ML-r²SCAN+rVV10 gives Sc6IrSn2 (P-62m) a predicted band gap of 0.0 eV.

ML-r²SCAN+rVV10 gives Bi(0001) on Pt-ended PtCoO2(0001) (delafossite structure) (remark: this method failed a lab check) a work of separation of 2.8 J/m².

ML-r²SCAN+rVV10 predicts that 2L-VAgAs2Se6 (remark: this method failed a lab check) has a work of separation of 0.31 J/m².

an ML model of the study of a defect (r²SCAN+rVV10, against HSE06's band edges) predicts that H at an interstitial site (H(i)) in LiIn2AlSb2Te2 (P-421m, #113) (remark: further charges may be stable) has a defect's formation energy in mid-gap, under the growth that favours it of 1.7 eV.

ML-r2SCAN gives YScNi2 (P4/mmm, #123) a shear modulus of 41 GPa.

ML-r²SCAN+rVV10 gives ZrNCl3O2 (P31, #144) (remark: without LO-TO splitting) a highest zone-center phonon frequency of 1924 cm⁻¹.

ML-r2SCAN gives a (100)-oriented surface of Ga2GeO5 (P42/mbc, #135) a surface energy of 0.9 J/m².

ML-r2SCAN predicts that a (111)-oriented surface of CaMg2N2 (I4/mmm, #139) has a surface energy of 1.1 J/m².

ML-HSE06 gives Na2ZnCl4 (Fd-3m, #227) a predicted band gap of 5.5 eV.

ML-r²SCAN+rVV10 gives K2HfPu2S6 (C2/m, #12) a mean electron effective mass of 10 electron masses.

ML-HSE06 + SOC gives the AlSb0.1875As0.8125/InP0.5625As0.4375 heterojunction, pseudomorphic on GaSb(001) (remark: this method failed a lab check) an electron barrier from the first layer into the second of -0.6 eV.

ML-r2SCAN gives Mo3B (P2/m, #10) a predicted band gap of 0.0 eV.

ML-r²SCAN+rVV10 gives Sb6O5F8 (P1, #1) a bulk modulus of 26 GPa.

ML-r²SCAN with HSE06 band edges gives a N-on-Ge antisite defect (N(Ge)) in LiGe2N3 (Cmc21, #36) (in the growth environment that most promotes this defect) (remark: further charges may be stable) a formation energy with Fermi level in mid gap of 7.4 eV.

ML-r²SCAN+rVV10 predicts that La2SbSe3 (P-3m1, #164) has a formation energy of -1.8 eV per atom.

ML-r2SCAN gives ScBa9Al2 (P4/mmm) a formation energy of 0.0 eV per atom.

ML-r²SCAN+U and HSE06 gives Bi2Fe2As4O11 (I4/mcm, #140) an electronic permittivity of 4.4.

ML-r2SCAN predicts that Ag2GeSe2S (R-3m) (remark: without LO-TO splitting) has a highest zone-center phonon frequency of 313 cm⁻¹.

ML-r²SCAN+rVV10 predicts that Cs3Tm11S18 (C2/m, #12) has a mean electron effective mass of 0.7 electron masses.

ML-r2SCAN predicts that a crystalline V3HfN4/Al2O3 gate stack, interfacial oxygen 7 nm⁻² (remark: a learned potential made the glass; this method failed a lab check) has an effective work function of 5.7 eV.

ML-r²SCAN+rVV10 with HSE06 band edges gives 1L WSSe (S side down) contacted by Sn (101) (remark: this method failed a lab check) an electron barrier of 0.5 eV.

ML-r2SCAN gives non-crystalline Al0.68Ga0.32O0.77N0.49 (remark: a learned potential made the glass) a predicted gap with tail states of 2.7 eV.

ML-r²SCAN+rVV10 gives orthorhombic NiSi (011) on top of MnRh (101) [P4/mmm] (remark: this method failed a lab check) a work of separation of 3.6 J/m².

ML-r2SCAN gives RbCsHf2O5 (P21, #4) an electronic permittivity of 3.3.